# ML estimates for possibly hypothetical materials

ML-r2SCAN+U gives CuSi2O5 in P-1 a shear modulus of 35 GPa.
ML-r2SCAN+rVV10 with HSE06 band edges predicts that ML PtTe2 contacted by ZrSiSe (remark: this method failed a lab check) has an n-type Schottky barrier height of 0.9 eV.
ML-r2SCAN+rVV10 with HSE06 band edges predicts that the R-3m TlBiS2(01-12)/Fm-3m CaS(100) heterojunction has a valence-band edge of the film above that of the substrate of 1.2 eV.
ML-DFT-r2SCAN gives Rb2HgH4 in Pnma (remark: without LO-TO splitting) a top zone-centre optical mode of 1694 cm-1.
ML-DFT-r2SCAN gives YTa2Mn3Co3Ru9 in P4/mmm a bare plasma frequency ωpl of 3.5 eV.
ML-DFT-r2SCAN gives the zirconium nitride Zr3N4 in I-43d a predicted VBM–CBM gap of 1.0 eV.
ML-DFT-HSE06 gives a V_Al center in zinc aluminum oxide Zn2Al2O5 in P21 (remark: further charges may be stable) a (+/0) thermodynamic transition level above the valence band edge of 1.0 eV.
ML-r2SCAN+rVV10 with HSE06 band edges predicts that Ag(111) in contact with GaN(11−20) (wurtzite type) has an n-type Schottky barrier height of 1.3 eV.
ML-r2SCAN with HSE06's shift predicts that amorphous Cu50Al27Ti23 oxide (remark: a learned potential made the glass; this method failed a lab check) has a predicted Tauc band gap of 3.8 eV.
ML-DFT-r2SCAN predicts that MoCo metallic glass (atomic ratio Mo:Co = 74:26) (remark: a learned potential made the glass; the modulus is about 15% above a fully relaxed glass's) has a Young's modulus of 169 GPa.
ML-HSE06+SOC gives a CdS0.125Se0.875/InAs heterostructure (substrate: Zn0.125Cd0.875Se(001)) (remark: this method failed a lab check) a conduction-band edge of the second layer above that of the first layer of -0.3 eV.
ML-DFT-r2SCAN gives the Ti-Ni-Pd-Pt compound TiNiPdPt in I4/mmm a formation energy of -0.7 eV/atom.
ML-r2SCAN with HSE06 band edges predicts that a Mg_Ga center in gallium aluminum arsenide GaAlAs2 in R3m (remark: further charges may be stable) has a (0/−) thermodynamic transition level above the valence band edge of 0.0 eV.
ML-DFT-r2SCAN gives Pd2Ge3Nb5O12 in P4mm a formation energy of -2.0 eV/atom.
ML-DFT-HSE06 predicts that the gadolinium bismuth titanium oxide GdBiTi2O7 in P21 has an electronic contribution to the dielectric constant of 5.3.
ML-DFT-r2SCAN predicts that the (10-1) face of Y-Cu-Co compound YCu2Co in P-1 has a work function of 3.3 eV.
ML-HSE06+SOC gives MgTe/CdS0.125Te0.875 on CdTe(001) (remark: this method failed a lab check) a conduction-band edge of the second layer above that of the first layer of -1.2 eV.
ML-r2SCAN+rVV10 gives La2Bi8AtRu2O22 in P-1 a valence-band hole effective mass of 5 m₀.
ML-RPBE gives the (111) face of europium protactinium oxide Eu2Pa2O7 in Fd-3m an E_ads(H) from RPBE of -0.5 eV.
ML-DFT-r2SCAN gives the Cs-Pb-Sn-Bi compound Cs2PbSnBi2 in P212121 (temperature: 300) an isotope-pure κph at room temperature, averaged over directions (BTE, r2SCAN) of 0.24 W/m-K.
ML-r2SCAN+rVV10 with HSE06 band edges predicts that ML MoTe2 contacted by Mo(110) (remark: this method failed a lab check) has an n-type Schottky barrier height of 0.6 eV.
ML-DFT-r2SCAN predicts that amorphous Fe72Nb17Ta11 (remark: a learned potential made the glass) has a per-atom formation energy of 0.1 eV/atom.
ML-r2SCAN+rVV10 with HSE06 band edges gives P6/mmm YB2(10-10) deposited on F-43m LiZnP(110) (remark: this method failed a lab check) an n-type Schottky barrier height of 0.9 eV.
ML-r2SCAN+rVV10 with HSE06 band edges gives Mg on In's site in InAl4Sb5 in Imm2 (in the growth that favours it most) (remark: further charges may be stable) an energy of defect formation with the Fermi level at the gap centre of 0.0 eV.